Estimates, from a fitted model

ML-estimated fusion temperature [kelvin]:
AgAl2CuSe4: 1290
Mg3Tm: 1086
Mo2O7Sr [P-1]: 1170
H3KO2: 523
Dy26Ru8Sn9: 1488
GdI: 1453
AsCl5: 248
CdMoO14Sn2W3: 1166
Ag2RbSb: 923
Cl6K3La: 939
Co2La: 1274
KSeBr5: 547
Te2Tl3 [P-3m1]: 699
Au3HoSn6: 925
K2.76Ag0.24SmCl6: 877
FSn: 615
PdZr6: 1559
Be5Zr: 1959
KP3O8: 906
AgInSTe: 1071
GdKO12Sb4: 1669
K3PrBr6: 914
B6C2Rh2Tb: 2035
Hf2Zr: 2150
H4Ti: 696
Au2CoI8: 545
Gd5Pt3: 1672
Er8I19Na3: 1002
Ba3Cd3CoSe13Sn3: 1154
Co0.07Mg0.93O: 2444
K3YbI6: 878
CaCo: 1042